# Predictions of a model fitted to DFT for materials that may not exist

CsBe2H10C7O4 in P-1 by ML-r2SCAN+rVV10 → hole mass 9 m_e
BaDy2In2O8Sr in Pnma by ML-r2SCAN+rVV10 → hole mass 1.8 m_e
C12H36Cl3CrO6Se6 in R-3 by ML-r2SCAN+rVV10 → hole mass 22 m_e
Cr2Nb11O38Tl3Y2 in P1 by ML-r2SCAN+rVV10 → hole mass 14 m_e
CuFeO3Pb2Se in P4/nmm by ML-r²SCAN → hole mass 0.9 m_e
Al2Ba3Cl2O5 in P212121 by ML-r²SCAN → hole mass 15 m_e
Hf6Li20Mg3N30Zn2Zr9 in P3 by ML-r²SCAN → hole mass 1.0 m_e
Cs2Cu2F14HfZr in Cc by ML-r²SCAN → hole mass 36 m_e
Al4Cs3H18Rb3 in P-1 by ML-r²SCAN → hole mass 6 m_e
RbMgBr3·6H2O in C2/c by ML-r²SCAN → hole mass 9 m_e
AgCuGeHfLa4Te10 in P1 by ML-r²SCAN → hole mass 0.8 m_e
SrBaMgAs2 in P1 by ML-r2SCAN+rVV10 → hole mass 0.7 m_e
C12H9CdCl2Li3 in P-1 by ML-r2SCAN+rVV10 → hole mass 4 m_e
CuNa3Te2 in Pnma by ML-r2SCAN+rVV10 → hole mass 0.9 m_e
CdMgSe2 in C2/m by ML-r²SCAN → hole mass 0.7 m_e
K5Na3Se20Tl2Y10 in R-3 by ML-r2SCAN+rVV10 → hole mass 0.9 m_e
Ag2AsBiNa4 in Amm2 by ML-r²SCAN → hole mass 0.5 m_e
Fr2AuBr5 in Pm-3m by ML-r2SCAN+rVV10 → hole mass 0.6 m_e
LiBa3LaTeO8 in Cmcm by ML-r2SCAN+rVV10 → hole mass 2.8 m_e
C15H11FO in P-1 by ML-r2SCAN+rVV10 → hole mass 8 m_e
C10H8AuClN2 in C2/c by ML-r2SCAN+rVV10 → hole mass 4 m_e
Au3Mg3O21Y7Zr3 in C2221 by ML-r²SCAN → hole mass 2.6 m_e
Br6InRbZn in P1 by ML-r2SCAN+rVV10 → hole mass 5 m_e
trisodium phosphate in P-1 by ML-r2SCAN+rVV10 → hole mass 13 m_e
BrCd3I2Sb in Pm by ML-HSE06 with spin-orbit coupling where it matters, averaged at 300 K → mean hole mass in HSE06 0.32 mₑ
Ag2HgS3SeSn in Cm by ML-r2SCAN+rVV10 → hole mass 0.8 m_e
C5H5NCl2 in P21/m by ML-r2SCAN+rVV10 → hole mass 4 m_e
Ag2STe in P21 by ML-r²SCAN → hole mass 0.8 m_e
CsF6NiSc in Imma by ML-r2SCAN+U → hole mass 8 m_e
Ca4O9Ta2 in P-3c1 by ML-r²SCAN → hole mass 8 m_e
AgKNaPS4 in I-4 by ML-r²SCAN → hole mass 1.2 m_e
N16RuTi7Zn8 in Pmc21 by ML-r²SCAN → hole mass 4 m_e